Estimates for ideal, clean interfaces

hafnium digermanide (010)/SrPd₂(100) stack by ML-predicted r2SCAN+rVV10 -> work of separation 2.76 J/m²
Im-3m Cr(110) on R-3 MnTiO3(10-14) by ML-predicted r2SCAN+rVV10 (remark: this method failed a lab check: work of separation) -> work of separation 2.06 J/m²
Ir₃Si(110)/tin disulfide (0001) stack by ML-predicted r2SCAN+rVV10 (remark: this method failed a lab check: work of separation) -> work of separation 1.9 J/m²
HoTl(110)/Rb₂P₃(111) stack by ML-predicted r2SCAN+rVV10 (remark: this method failed a lab check: work of separation) -> work of separation 0.99 J/m²
Ta₃S₂(010)/potassium aurate (011) stack by ML-predicted r2SCAN+rVV10 (remark: this method failed a lab check: work of separation) -> work of separation 0.38 J/m²
rhodium(100)/RbHoS₂(0001) stack by ML-predicted r2SCAN+rVV10 (remark: this method failed a lab check: work of separation) -> work of separation 0.44 J/m²
dirhodium phosphide (110)/RuGe(110) stack by ML-predicted r2SCAN+rVV10 (remark: this method failed a lab check: work of separation) -> work of separation 2.79 J/m²
hafnium(101̄0)/hafnium diboride (101̄1) stack by ML-predicted r2SCAN+rVV10 -> work of separation 3.99 J/m²
tantalum triselenide (001)/titanium monoselenide (101̄0) stack by ML-predicted r2SCAN+rVV10 -> work of separation 0.86 J/m²
NdZn(111)/CaCd₂Sb₂(0001) stack by ML-predicted r2SCAN+rVV10 (remark: this method failed a lab check: work of separation) -> work of separation 1.75 J/m²
silver(111) on top of dinickel boride (101) by ML-predicted r2SCAN+rVV10 (remark: this method has passed no lab check, and failed one on pairs that react) -> work of separation 2.82 J/m²
MgAg(110)/zirconium monotelluride (101̄0) stack by ML-predicted r2SCAN+rVV10 -> work of separation 0.79 J/m²
Ta₂Se₃(101̄)/Co₂AlSi₂(0001) stack by ML-predicted r2SCAN+rVV10 -> work of separation 0.57 J/m²
Zr₂Ni(101)/zinc germanium phosphide (110) stack by ML-predicted r2SCAN+rVV10 (remark: this method failed a lab check: work of separation) -> work of separation 3.33 J/m²
thallium(I) oxide (0001)/SrZn₂P₂(0001) stack by ML-predicted r2SCAN+rVV10 -> work of separation 0.51 J/m²
indium(101)/potassium bismuth sulfide (112̄0) stack by ML-predicted r2SCAN+rVV10 (remark: this method failed a lab check: work of separation) -> work of separation 0.55 J/m²
nickel monoboride (010)/ScPt(110) stack by ML-predicted r2SCAN+rVV10 -> work of separation 2.78 J/m²
iridium(110)/calcium orthostannate (101) stack by ML-predicted r2SCAN+rVV10 (remark: this method failed a lab check: work of separation) -> work of separation 1.81 J/m²
Y₃Ge₅(011)/diiridium phosphide (110) stack by ML-predicted r2SCAN+rVV10 -> work of separation 2.91 J/m²
tin(110)/BaMg₂Bi₂(0001) stack by ML-predicted r2SCAN+rVV10 (remark: this method failed a lab check: work of separation) -> work of separation 0.77 J/m²
indium(110)/yttrium sesquicarbide (110) stack by ML-predicted r2SCAN+rVV10 -> work of separation 1.77 J/m²
chromia(0001)/indium arsenide (111)A stack by ML-predicted r2SCAN+rVV10 -> work of separation 1.05 J/m²
P-3m1 SrMg2As2(10-11) on Pmn21 Cu2HgSiSe4(010) by ML-predicted r2SCAN+rVV10 -> work of separation 0.6 J/m²
molybdenum(110)/gold(I) iodide (001) stack by ML-predicted r2SCAN+rVV10 (remark: this method failed a lab check: work of separation) -> work of separation 1.35 J/m²
barium hydride (001)/praseodymium oxytelluride (101) stack by ML-predicted r2SCAN+rVV10 -> work of separation 0.96 J/m²
P63/mmc Ti(0001) on Pm-3n Mo3Ge(100) by ML-predicted r2SCAN+rVV10 -> work of separation 5.12 J/m²
P4/nmm PbClF(001) on R-3m KErTe2(10-14) by ML-predicted r2SCAN+rVV10 -> work of separation 0.35 J/m²
Pm-3m LaPd3(100) on Pnma PdSi(011) by ML-predicted r2SCAN+rVV10 -> work of separation 3.42 J/m²
Pa-3 CuS2(110) on C2/m Pt3Si(10-1) by ML-predicted r2SCAN+rVV10 -> work of separation 1.67 J/m²
rhombohedral molybdenum disulfide (0001)/BaAu₂P₄(001) stack by ML-predicted r2SCAN+rVV10 -> work of separation 0.32 J/m²
magnesium diboride (101̄0)/Zn₂PN₃(100) stack by ML-predicted r2SCAN+rVV10 (remark: this method failed a lab check: work of separation) -> work of separation 2.58 J/m²
P6222 NbSi2(10-10) on Pmc21 ScAlN2(010) [wurtzite (10-10)] by ML-predicted r2SCAN+rVV10 (remark: this method failed a lab check: work of separation) -> work of separation 3 J/m²